According to ML-DFT (r2SCAN), Y5Hf6ZnCu2Bi3 [Amm2] has a heat of formation of -0.4 eV per atom.
According to ML-DFT (r2SCAN), Th2Ti4Fe22Tc [R-3m] has a heat of formation of -0.1 eV per atom.